Surrogate-model predictions for known or invented materials (not simulated directly).

orthorhombic NiIn3O6 [Pcca, orthorhombic], (010) face, from the bulk band edges by ML-hybrid DFT (HSE06) → IP 6.99 eV